ML-DFT (r2SCAN) predicts that the (100) surface plane of KTaP2O8 in C2/m (from the bulk band edges) has an electron affinity (EA) of 4.21 eV.